# Values estimated by a neural network (not calculations)

Within ML-r²SCAN, a (102)-oriented surface of MgSbGaTe4 (space group No. 82) is found to have an ionization energy of 5.36 eV.